Neural-network predictions for known or invented materials

ML-DFT (r2SCAN) run on monoclinic TiBr2Cl2 (P21/c, no. 14) finished: electronic contribution to the dielectric constant from r2SCAN = 3.28
ML-r2SCAN and r2SCAN+rVV10 run on monoclinic Na6Hf2P2BrCl7 (P21, no. 4) finished: high-frequency dielectric constant ε∞ = 3.75